Estimates, from a fitted model

Columns: ML-estimated ε_∞; ML-estimated forbidden gap [eV]
Cu₀.₈₅V₁.₅As₀.₅Se₄: 13.9 0.37
I-42d KGeTe2: 7.5 1.23
RbAl(WO₄)₂: 2.98 4.76
Mn₄Nb₁.₇N₀.₃O₉: 4.79 2.59
LaH₃Br₄: 3.55 5.82
Al₀.₈₅In₀.₁₅N: 4.44 4.56
C2 Bi(BS2)3: 6.0 2.22
CeCa₄P₁₂: 10.8 1.02